Approximate values: calculated results with some random noise added.

In approximate HSE, the pairing energy (positive if bound) for neutral defects associated with a Be–S defect pair (Be_In–S_P) in cubic InP (No. 216) is 1.8 eV.
The 3D migration barrier for v_Ga-mediated Sc_Ga diffusion in zinc-blende GaP (No. 216, q=-3), according to approximate r²SCAN, is 2.3 eV.
Method: approximate PBE0; property: (3+/1+) defect level above the top of the valence band; structure: a Cl–vacancy defect pair (Cl_O–v_O) in B4 ZnO; value: 1.7 eV.
With exchange and correlation described by approximate HSE, the pairing energy (positive if bound) for neutral defects for Si on Y's site next to Zr on Y's site in cubic Y2O3 (Ia-3) is about 1.55 eV.
With the approximate HSE functional, the relative energy (N site in bulk-like AlN vs. main interface site) for substitutional C on the N site at the AlN/GaN(0001) interface (sheet concentration of 2.85×10¹⁴ atoms/cm²) works out to about 0.91 eV.
With approximate r²SCAN+rVV10 with HSE06 band edges, the n-type barrier height for P-3m1 Ta2C(0001) on P63mc ZnO(10-10) (remark: this method failed a lab check: a barrier's change between two metals on one substrate) is about 0.2 eV.
With approximate HSE, the pairing energy (positive if bound) for neutral defects for an As–H defect pair (As_C–H_i) in cubic C (No. 227) is about 2.3 eV.
For O (interstitial) at the boundary between the Si0.75Ge0.25 layer and the underlying Si(001) (sheet concentration of 0.84×10¹⁴ atoms/cm²) (remark: the alloy is an ordered stand-in; a nearly equal site gives another shift), the bulk-to-interface segregation energy ΔE_seg (Si0.75Ge0.25 bulk reference) expected from approximate r²SCAN is about -0.06 eV.
Approximate r²SCAN+rVV10 with HSE06 band edges puts the VBM of Mo0.75W0.25Se2 relative to PtSeTe for the PtSeTe/W0.25Mo0.75Se2 vdW heterojunction (remark: this method failed a lab check: barrier for holes) at about -0.19 eV.
For the In2Se3-oct/GeBi2Te4 vdW heterojunction (remark: unreliable, as it has next to no gap; this method failed a lab check: barrier for holes), the VBM of GeBi2Te4 relative to In2Se3-oct at the approximate r²SCAN+rVV10 with HSE06 band edges level of theory is 1.61 eV.
Estimated lowest calculated energy vs. the NN pair (charge -1, separation 3.23 Å) for a C–Sc defect pair (C_N–Sc_Ga) in wurtzite GaN (approximate r²SCAN): -0.77 eV.
According to approximate HSE, the pairing energy (positive if bound) for neutral defects for an Al–Sb defect pair (Al_Sn–Sb_Sn) in rutile SnO2 (No. 136) equals 2.5 eV.
Approximate r²SCAN+rVV10 unrelaxed work of separation W_sep for the Co(0001)/1L-PbI2 contact (remark: the sheet didn't stay whole): about 1.06 J m⁻².
For reference, the approximate HSE pairing energy (positive if bound) for E_F at the CBM for N on S's site next to Ta on Mo's site in 2H-MoS2 (P63/mmc) is -0.5 eV.
In approximate HSE, the migration energy (E_m) parallel to [1 0 1] associated with interstitial W diffusion in monoclinic ZrO2 (No. 14, q=+2) is about 2.64 eV.
